ML estimates for real and hypothetical materials (not first-principles results).

ML-r2SCAN meta-GGA gives LaZn5 on 4H-SiC(000-1) an interface energy of 1.7 J/m².
ML-r2SCAN meta-GGA predicts that CdSe(0001) covered by ScAg has an interface energy of -1.4 J/m².
ML-r2SCAN meta-GGA predicts that GaN(0001) covered by VB₂ has an interface energy of 1.8 J/m².
ML-r2SCAN meta-GGA predicts that BAs(001) covered by Ti₂Pd₃ has an interface energy of 0.6 J/m².
ML-r2SCAN meta-GGA predicts that GaAs(110) covered by ScGa has an interface energy of -0.3 J/m².
ML-r2SCAN meta-GGA predicts that GaAs(110) covered by PtGe has an interface energy of 0.8 J/m².
ML-r2SCAN meta-GGA gives CdS(0001) covered by Ni₃Ga an interface energy of 0.8 J/m².
ML-r2SCAN meta-GGA predicts that CdZnTe₂(110) covered by Zr₅Pb₃ has an interface energy of 0.1 J/m².
ML-r2SCAN meta-GGA gives GaP(100) covered by RuGa an interface energy of 0.8 J/m².
ML-r2SCAN meta-GGA gives PdCoO2 on GaN(0001) an interface energy of -1.6 J/m².
ML-r2SCAN meta-GGA predicts that NiAs on GaP(110) has an interface energy of 0.9 J/m².
ML-r2SCAN meta-GGA gives GaAs(100) covered by TaSi₂ an interface energy of 1.6 J/m².
ML-r2SCAN meta-GGA gives GaAs(110) covered by Au₅Sn an interface energy of 0.5 J/m².
ML-r2SCAN meta-GGA gives Ge(111) covered by PtZn an interface energy of 0.6 J/m².
ML-r2SCAN meta-GGA gives ZnS(001) covered by BaSi₆ an interface energy of -1.0 J/m².
ML-r2SCAN meta-GGA gives CdS(101̄0) covered by PtSb an interface energy of 0.7 J/m².
ML-r2SCAN meta-GGA gives 3C-SiC(100) covered by TiPt₈ an interface energy of 0.3 J/m².
ML-r2SCAN meta-GGA gives CdS(0001̄) covered by WIr₃ an interface energy of 1.5 J/m².
ML-r2SCAN meta-GGA predicts that SiGe(110) covered by HfNi₂Ga has an interface energy of 0.5 J/m².
ML-r2SCAN meta-GGA gives Ni4B3 on H-terminated diamond(001) an interface energy of 2.3 J/m².
ML-r2SCAN meta-GGA predicts that N-terminated diamond(100) covered by PdBi₂ has an interface energy of 3.9 J/m².
ML-r2SCAN meta-GGA predicts that AlSb(001) covered by YIn₃ has an interface energy of 0.2 J/m².
ML-r2SCAN meta-GGA gives Si(100) covered by ScH₂, with As segregation an interface energy of 0.5 J/m².
ML-r2SCAN meta-GGA predicts that YPb2 on β-Ga2O3(100) has an interface energy of -3.0 J/m².
ML-r2SCAN meta-GGA gives WNi4 on 4H-SiC(000-1) an interface energy of 1.3 J/m².
ML-r2SCAN meta-GGA gives ZnO(0001) covered by Pd₅In₃ an interface energy of 1.2 J/m².
ML-r2SCAN meta-GGA predicts that Zr3Cu4Si2 on ZnTe(001) has an interface energy of 0.5 J/m².
ML-r2SCAN meta-GGA predicts that InP(100) covered by TaIr₃ has an interface energy of 1.0 J/m².
ML-r2SCAN meta-GGA gives ErSi on ZnTe(001) an interface energy of -0.1 J/m².
ML-r2SCAN meta-GGA gives AlP(110) covered by HfRh₃ an interface energy of 0.2 J/m².
ML-r2SCAN meta-GGA predicts that HfNi2Si2 on CdS(0001) has an interface energy of 0.3 J/m².
ML-r2SCAN meta-GGA predicts that Ga₂AsSb(001) covered by V₃Ir has an interface energy of 1.2 J/m².